compound & symmetry & system & method & remark & midgap formation energy [eV] \\
\hline
rhombohedral ordered PbZr$_{0.5}$Ti$_{0.5}$O$_3$ & No. 160 & Al incorporated on the Ti sublattice, at the chemical potential limit most favorable to the defect & ML-r2SCAN with HSE06 band edges & further charges may be stable & -0.13 \\